Compound & Space group & Case & Method & Remark & Result \\
\hline
Al$_{3}$Si$_{2}$ & No. 51 & - & ML-r2SCAN, from the Fermi surface & - & average unscreened plasma frequency 6.03 eV \\
Ag$_{2}$RbCs$_{3}$As$_{2}$ & No. 6 & (012) facet & ML-r2SCAN+rVV10 & - & surface formation energy 0.37 J/m2 \\
Zn$_{2}$MgSe$_{3}$ & No. 36 & - & ML-r2SCAN+rVV10, without spin-orbit coupling, over all directions & - & CBM effective mass 0.167 mₑ \\
Fe impurity in Pt at T = 850 K & - & - & ML-r²SCAN & - & GB segregation free energy 0.09 eV \\
Fm-3m Li2Te(110) on Pbca PdSe2(001) & - & - & ML-r2SCAN+rVV10 with HSE06 band edges & - & valence-band offset (film minus the substrate) -0.39 eV \\
MnLa$_{2}$BaS$_{5}$ & No. 140 & (001) facet, from the bulk band edges & ML-HSE & - & valence band maximum below the vacuum level 6.43 eV \\
AlY$_{3}$Se$_{6}$ & No. 36 & evaluated at temperature T = 300 K & ML-r²SCAN & - & phonon thermal conductivity of the isotopically pure crystal 2.25 W m⁻¹ K⁻¹ \\
Ge$_{3}$AsSb$_{4}$ & No. 44 & (100) facet & ML-r2SCAN+rVV10 & - & workfunction 4.51 eV \\
Ga$_{2}$NaSb$_{2}$ & No. 62 & (110) facet, from the bulk band edges & ML-HSE & - & valence band maximum below the vacuum level 4.25 eV \\
RuInZr$_{2}$ & No. 123 & - & ML-r²SCAN & - & Drude plasma energy ħΩ_p 3.80 eV \\
Rh$_{5}$CoTa$_{4}$ & No. 2 & Rh/Ta site exchange, charge: 0 & ML-r²SCAN & - & formation energy of a pair of neighbouring anti-site defects 0.93 eV \\
Ta4FeIn & P3m1 & - & ML-r²SCAN & - & shear modulus 71 GPa \\
monolayer SnS on PdTe2 & - & - & ML-r2SCAN+rVV10 & - & rigid work of separation 0.39 J/m2 \\
calcium hafnate/strontium stannate, coherently strained to (001)-oriented CaTiO$_{3}$ & - & - & an ML model of a dielectric-dependent hybrid + SOC & this method failed a lab check & valence-band offset (first layer minus the second layer) 0.48 eV \\
Ga$_{4}$GeAs$_{2}$S & No. 121 & - & ML-r2SCAN, without spin-orbit coupling, over all directions & - & CBM effective mass 0.085 mₑ \\
Rh$_{4}$Mn$_{3}$Sc$_{2}$BaS$_{13}$ & No. 2 & - & ML-r2SCANh & - & formation energy -1.28 eV per atom \\
Cu2MgAl3PS5 & C2 & - & ML-r²SCAN & - & CBM effective mass 0.46 mₑ \\
CuPtCaGe$_{2}$ & No. 119 & - & ML-r²SCAN & - & Drude plasma energy ħΩ_p 5.51 eV \\
lithium(110)/corundum-structured gallium oxide (0001) interface & - & - & ML-r2SCAN+rVV10 with HSE06 band edges & - & n-type SBH 0.20 eV \\
SnAu$_{2}$SrS$_{4}$ & No. 20 & v$_{\mathrm{Au}}$ & ML-r2SCAN with HSE06 band edges & further charges may be stable & E(−/0) - E$_{VBM}$ 0.04 eV \\
Ta3MnGa2Ni2 & P4/mmm & (111) surface & ML-r²SCAN & - & workfunction 4.34 eV \\
BaCu(SeO4)2 & P-1 & (011) surface, from the bulk band edges & ML-HSE & - & valence band maximum below the vacuum level 8.53 eV \\
amorphous W70La17P8Nb5 & - & - & ML-r²SCAN & a learned potential made the glass & mass density 13.56 g/cm³ \\
P4/nmm PaAs2(001) on I41/amd YPO4(110) & - & - & ML-r2SCAN+rVV10 with HSE06 band edges & this method failed a lab check & n-type SBH 3.36 eV \\